The numbers that follow are not calculations or measurements: all are machine-learned estimates of what the specified method would give. Some random noise has been added.

[ML-predicted HSE06] The pairing energy (isolated neutral defects minus neutral pair, positive if bound) for the first-neighbour pair formed by a vacant Ge site and a single Fe atom replacing Si in SiGe, ordered as zinc blende (the real alloy is random) is 1.8 eV.
The value we adopt for the ML-predicted r2SCAN+rVV10 work of separation (relaxed, with the impurity staying on whichever surface gives the lower energy) of Fe2P-type Pd2Si(0001) covered first with 9.7 atoms of H per square nanometre and then with Cu(111) (remark: this method has passed no lab check, and failed one on pairs that react) is 2.1 J/m².
Turning to the interface between Ir(111) and TiN(110) (rock salt structure) containing 12.7 atoms/nm² of H (remark: not checked against measurements), the ML-predicted r2SCAN interfacial work of separation (both surfaces relaxed, impurity retained by the one that binds it more strongly) amounts to about 1.5 J/m².
For Os(0001) deposited over 1.2e15 atoms/cm² of N on ZrO2-ended cubic perovskite-type BaZrO3(001) (remark: this method failed a lab check: a work of adhesion's change between two substrates), the relaxed interfacial work of separation expected from ML-predicted r2SCAN+rVV10 is 0.3 J/m².
For a system consisting of the defect in germanium made by adding one Cr atom in an interstitial position to the Se4V cluster (remark: all defects neutral), the ML-predicted HSE06 incremental interstitial binding energy is about 2.0 eV.
The entry for Be at a site normally held by Ge at the interface that Ge(001) forms with amorphous TiO2 (remark: an idealized interface; a learned potential made the glass) records the ML-predicted r2SCAN dopant segregation energy (positive if the dopant prefers the semiconductor interior to every interface site) as -1.7 eV.
In this work, the pair binding energy (neutral charge states, negative if unbound) for SiGe (F-43m) with Ag at an interstitial site sitting right next to one Co atom in an interstitial position at the ML-predicted HSE06 level is 1.0 eV.
According to ML-predicted HSE06, the pairwise binding energy for an interstitial Cu atom and a single C atom replacing O on neighbouring sites in cuprite Cu2O (remark: all defects neutral) equals 2.1 eV.
As for the Zr_i defect added to a dopant-vacancy complex of composition Mg4V in Ge, the incremental binding energy (separate cluster and interstitial minus the combined complex, all neutral) with ML-predicted HSE06 comes out at 1.73 eV.
The binding energy (energy released when two neutral defects form a neutral pair) obtained with ML-predicted HSE06 for the Zr_i defect and substitutional In on the Ge site side by side in Ge (Fd-3m) is about 1.49 eV.
Based on ML-predicted r2SCAN, the relaxed work of separation (impurity left on the energetically preferred surface) for Mn5Si3-type Ti5Si3(10-10) covered first with H at a coverage of 1/3 ML and then with V(110) (remark: not checked against measurements) is estimated at 4.2 J/m².
[ML-predicted r2SCAN] The minimum segregation energy (interface minus semiconductor interior, at the most favourable site) for PdGe on Ge(001) with one Ti atom in an interstitial position at the interface (remark: an idealized interface) is -2.5 eV.
The relaxed adhesion energy (work per area to split the interface, minimized over which surface keeps the impurity) that ML-predicted r2SCAN assigns to Ni(111) on rutile-type TiO2(101) with C at an areal density of 6.7 nm^-2 between them (remark: not checked against measurements) is 0.6 J/m2.
The short answer is that the ML-predicted r2SCAN+rVV10 relaxed separation work for an interface holding 12.5 atoms/nm² of F between Au(111) and pseudobrookite-type Ta3N5(011) (remark: this method failed its lab check) is 0.9 J/m².
Density functional theory with ML-predicted r2SCAN puts the relaxed separation work for the TiAl(101)/polar orthorhombic hafnia-type HfO2(110) stack with 6.2e14 atoms/cm² of H between the layers (remark: not checked against measurements) at about 0.9 J/m2.
Here the interfacial work of separation (both surfaces relaxed, impurity retained by the one that binds it more strongly) for Co(0001) on wolframite-type MgWO4(010) with 2.9 S atoms per square nanometre trapped beneath the film (remark: this method failed a lab check: a work of adhesion's change between two substrates) is given by ML-predicted r2SCAN+rVV10 as 0.3 J/m².
